{"formula": "NaLiTl₂Cu₂F₁₂", "sg": "P2₁, no. 4", "xc": "ML-r²SCAN", "predicted bandgap energy [eV]": 1.25}